At the ML-r2SCAN+rVV10 with HSE06 band edges level, Sr2PdF6(111) (Cmce) with a GdTaO4(001) (P2/c) overlayer (remark: 4f levels left out) shows a conduction offset (film less substrate) of 1.10 eV.